Surrogate-model predictions

With estimated r²SCAN+rVV10, we obtain for a film of Bi(0001) on VN(110) (remark: this method has passed no lab check, and failed one on pairs that react) a work of separation W$_{sep}$ of 1.3 J m⁻².
With estimated r²SCAN+rVV10, we obtain for P63/mmc V2AlC(0001) on Fm-3m Ag(110) a work of separation W$_{sep}$ of 2.9 J m⁻².
Calculations on hexagonal InN(10$\bar{1}$0)/orthorhombic CsS(011) with estimated r²SCAN+rVV10 yield a work of separation W$_{sep}$ of 0.8 J m⁻².
With estimated r²SCAN+rVV10, we obtain for a film of La(001) on PdSi(111) (remark: this method has passed no lab check, and failed one on pairs that react) a work of separation W$_{sep}$ of 2.9 J m⁻².
Calculations on C2/m PaOBr3(10-1) on P-3m1 La2O2S(01-11) with estimated r²SCAN+rVV10 yield a work of separation W$_{sep}$ of 0.4 J m⁻².
Calculations on TiSi$_{2}$(010) [Fddd]/hexagonal VB$_{2}$(10$\bar{1}$1) with estimated r²SCAN+rVV10 yield a work of separation W$_{sep}$ of 2.8 J m⁻².
Calculations on P63/mmc Hf(0001) on F-43m ScAuSn(110) with estimated r²SCAN+rVV10 (remark: this method failed a lab check: work of separation) yield a work of separation W$_{sep}$ of 3.2 J m⁻².
Calculations on Pnma PtGe(101) on P63/mmc LaSeF(10-12) with estimated r²SCAN+rVV10 (remark: this method failed a lab check: work of separation) yield a work of separation W$_{sep}$ of 1.2 J m⁻².
With estimated r²SCAN+rVV10, we obtain for tetragonal PdHg(101)/orthorhombic PtGe$_{2}$(101) a work of separation W$_{sep}$ of 2 J m⁻².
Calculations on cubic TlBr(110)/cubic Lu$_{2}$Ti$_{2}$O$_{7}$(110) with estimated r²SCAN+rVV10 yield a work of separation W$_{sep}$ of 0.5 J m⁻².
Calculations on P63/mmc WB2(10-12) on P4/mmm BaNb4O6(001) with estimated r²SCAN+rVV10 yield a work of separation W$_{sep}$ of 2.1 J m⁻².
With estimated r²SCAN+rVV10, we obtain for MgCu2-type YNi$_{2}$(111)/cubic TmAu(111) a work of separation W$_{sep}$ of 3.3 J m⁻².